Estimates, from a fitted model

# ML-estimated room-temperature thermal conductivity [W/(m K)]
NaGaVO4F [C2/c] = 3.36
Sr0.4Ba0.6Zn2Sb2 = 1.30
Nb0.29Ta0.71S2 = 10.5
Ho1.96Cu0.04O3 [Ia-3] = 8.0
Tb2Sn2S2O5 = 3.00
B3GdO10Sr4 = 1.53
NaTi2FeTe6 = 0.84
Ag2SiTe3 = 0.408
YAg8PS8 = 0.285
DyMg2As2 = 4.10
K3NbSe4 = 0.93
Zr0.9Y0.1O1.926 = 2.93
YCoP = 5.1
Ca2.88Sr0.12TiGe2O9 = 2.52
MnGe7 = 10.0
C0.95N0.05 = 83
Ir0.96Rh0.04In3 = 1.98
YbGa2Si0.45Ge2.55 = 12.6
KI0.97F0.03 = 1.89
LiY0.63Lu0.37F4 = 4.29
Ni12Fe18.4Co65Rh4.6 = 70
RbHf9InGe3O26 = 2.70
YAl2F9 = 5.1
YbCd2P2 = 3.32